Estimated by a model fitted to DFT

Formula; Functional; Remark; Result
Ag(001) on BeO(11−20) (wurtzite structure); ML-predicted r2SCAN+rVV10; this method failed a lab check: a work of adhesion's change between two substrates; separation work 0.5 J m-2
WSi2 (101) (I4/mmm)/Cs2O (0001) (R-3m) interface; ML-predicted r2SCAN+rVV10; this method failed a lab check: work of separation; ideal work of separation (W_sep) 0.7 J m-2
TlBr (110) (Pm-3m)/AlInAs2 (001) (P-4m2) [zincblende (100)] interface; ML-predicted r2SCAN+rVV10; -; ideal work of separation (W_sep) 0.6 J m-2
Cu2ZnGeSe4 (001) (I-42m)/CaSnO3 (10-14) (R-3) interface; ML-predicted r2SCAN+rVV10; -; ideal work of separation (W_sep) 0.6 J m-2
HfO2 (111) (Fm-3m)/BaS (100) (Fm-3m) interface; ML-predicted r2SCAN+rVV10; -; ideal work of separation (W_sep) 0.6 J m-2
Gd2Ti2O7 (100) (Fd-3m)/CaO2 (001) (I4/mmm) interface; ML-predicted r2SCAN+rVV10; -; ideal work of separation (W_sep) 1 J m-2
TiAl (001) (P4/mmm)/TbNiSb (100) (F-43m) interface; ML-predicted r2SCAN+rVV10; this method failed a lab check: work of separation; ideal work of separation (W_sep) 3.3 J m-2
TaMoN (001) (P4/nmm)/CaCl2 (110) (Pnnm) interface; ML-predicted r2SCAN+rVV10; this method failed a lab check: work of separation; ideal work of separation (W_sep) 0.5 J m-2
MnAl (201) (P4/mmm)/Y2MoO6 (010) (C2/c) interface; ML-predicted r2SCAN+rVV10; this method failed a lab check: work of separation; ideal work of separation (W_sep) 1.8 J m-2
LaSeF (10-10) (P6_3/mmc)/LaN (100) (Fm-3m) interface; ML-predicted r2SCAN+rVV10; -; ideal work of separation (W_sep) 0.5 J m-2
Ti2O (0001) (P-3m1)/Pd16S7 (110) (I-43m) interface; ML-predicted r2SCAN+rVV10; -; ideal work of separation (W_sep) 4.8 J m-2
Al (001)/V-terminated V2AlC (0001) (211 MAX structure) stack; ML-predicted r2SCAN+rVV10; this method has passed no lab check, and failed one on pairs that react; separation work 4.3 J m-2
SrRuO3 (010) (Pnma)/WN (10-12) (P-6m2) interface; ML-predicted r2SCAN+rVV10; -; ideal work of separation (W_sep) 5.4 J m-2
ScB2 (0001) (P6/mmm)/CrB (021) (Cmcm) interface; ML-predicted r2SCAN+rVV10; -; ideal work of separation (W_sep) 6.7 J m-2
P6/mmm MgB2(10-11) on Cmcm Pd3S(001); ML-predicted r2SCAN+rVV10; -; ideal work of separation (W_sep) 2.7 J m-2
Ga (010)/Li-terminated LiAlO2 (101) (γ-LiAlO2 structure) stack; ML-predicted r2SCAN+rVV10; this method failed a lab check: a work of adhesion's change between two substrates; separation work 0.6 J m-2
Te3SeO8 (001) (P-1)/SrAu2O4 (110) (I4_1/a) interface; ML-predicted r2SCAN+rVV10; -; ideal work of separation (W_sep) 0.8 J m-2
I4/mmm Nd2O2Te(103) on R-3m CuCrO2(1-102); ML-predicted r2SCAN+rVV10; -; ideal work of separation (W_sep) 1.1 J m-2
RuAl(110) on TaSi2(10−11) (C40 structure); ML-predicted r2SCAN+rVV10; this method has passed no lab check, and failed one on pairs that react; separation work 4.3 J m-2
Ni3Sn4 (100) (C2/m)/La3TaO7 (001) (Cmcm) interface; ML-predicted r2SCAN+rVV10; this method failed a lab check: work of separation; ideal work of separation (W_sep) 1.2 J m-2
V (100) (Im-3m)/Cu2GeTe3 (121) (Imm2) interface; ML-predicted r2SCAN+rVV10; -; ideal work of separation (W_sep) 3 J m-2
Fd-3m LiGa(111) on I4/mcm Ta2Ni(110); ML-predicted r2SCAN+rVV10; -; ideal work of separation (W_sep) 3 J m-2
Cu3Al (100) (Pmmn)/NbAs (103) (I4_1md) interface; ML-predicted r2SCAN+rVV10; -; ideal work of separation (W_sep) 2.1 J m-2
P63/mmc Hf(10-11) on R-3m Ba3As2O8(0001); ML-predicted r2SCAN+rVV10; this method failed a lab check: work of separation; ideal work of separation (W_sep) 0.7 J m-2